Surrogate-model predictions for possibly hypothetical materials.

With ML-r2SCAN with HSE06 band edges, we obtain for the InGaP<sub>2</sub>(001)–Ta<sub>3</sub>B<sub>4</sub> interface (remark: this method failed a lab check) a Schottky barrier Φ<sub>n</sub> of 0.84 eV.

With ML-r2SCAN with HSE06 band edges, we obtain for the GaAs(110)–ScH<sub>2</sub> interface (remark: this method failed a lab check) a Schottky barrier Φ<sub>n</sub> of 0.47 eV.

With ML-r2SCAN with HSE06 band edges, we obtain for ZrCr2 on ZnO(10-10) (remark: this method failed a lab check) a Schottky barrier Φ<sub>n</sub> of -0.14 eV.

With ML-r2SCAN with HSE06 band edges, we obtain for TiOs on Ge(111) (remark: this method failed a lab check) a Schottky barrier Φ<sub>n</sub> of 0.46 eV.

With ML-r2SCAN with HSE06 band edges, we obtain for ScAu on ZnSe(001) (remark: this method failed a lab check) a Schottky barrier Φ<sub>n</sub> of 0.64 eV.

Calculations on the AlN(0001)–V<sub>3</sub>Pd interface with ML-r2SCAN with HSE06 band edges (remark: this method failed a lab check) yield a Schottky barrier Φ<sub>n</sub> of 2.59 eV.

Calculations on the Si(110)–Zr<sub>2</sub>Rh interface, with segregated Ge with ML-r2SCAN with HSE06 band edges (remark: this method failed a lab check) yield a Schottky barrier Φ<sub>n</sub> of 0.38 eV.

With ML-r2SCAN with HSE06 band edges, we obtain for the c-BN(001)–MoNi<sub>3</sub> interface (remark: this method failed a lab check) a Schottky barrier Φ<sub>n</sub> of 3.51 eV.

Calculations on the 6H-SiC(000-1)–Ti<sub>3</sub>AlC<sub>2</sub> interface with ML-r2SCAN with HSE06 band edges (remark: this method failed a lab check) yield a Schottky barrier Φ<sub>n</sub> of 0.31 eV.

With ML-r2SCAN with HSE06 band edges, we obtain for the AlAs(001)–V<sub>3</sub>B<sub>2</sub> interface (remark: this method failed a lab check) a Schottky barrier Φ<sub>n</sub> of 0.83 eV.

With ML-r2SCAN with HSE06 band edges, we obtain for Mo3P on diamond(001) (remark: this method failed a lab check) a Schottky barrier Φ<sub>n</sub> of 4.19 eV.

Calculations on the In<sub>2</sub>AsP(001)–Hf<sub>3</sub>Si<sub>2</sub> interface with ML-r2SCAN with HSE06 band edges (remark: this method failed a lab check) yield a Schottky barrier Φ<sub>n</sub> of 0.00 eV.